Properties predicted by machine learning for known or invented materials (not simulated directly).

We ran ML-DFT (r2SCAN) on a pair of Y_Sr and Sr_Y antisite defects in monoclinic Sr$_{2}$YZrO$_{6}$ in P2$_{1}$/c, #14 (charge: 0) and found that its energy required to interchange two atoms on nearby lattice sites is 0.7 eV.
We ran ML-DFT (r2SCAN) on a pair of Al_N and N_Al antisite defects in hexagonal PbAlN in P-6m2, #187 (charge: 0) and found that its energy required to interchange two atoms on nearby lattice sites is 7.2 eV.
When Pd and Sn on each other's sites in Pd2Sn3 in P63/mmc (charge: 0) is calculated with ML-DFT (r2SCAN), the energy required to interchange two atoms on nearby lattice sites is 1.8 eV.
We ran ML-DFT (r2SCAN) on a pair of Si_Mo and Mo_Si antisite defects in cubic Co$_{2}$MoSi in Fm-3m, #225 (charge: 0) and found that its energy required to interchange two atoms on nearby lattice sites is 1.4 eV.